## film of Ti<sub>3</sub>Cu<sub>4</sub> on F-terminated diamond (001)
ML-r2SCAN with HSE06 band edges results
remark: this method failed a lab check
barrier height Φ<sub>Bp</sub>: 4.6 eV

## tetragonal Bi1 O8 Sc1 Si2 (I-4m2, no. 119)
ML-DFT-r2SCAN results
second-order elastic constant C<sub>33</sub>: 396 GPa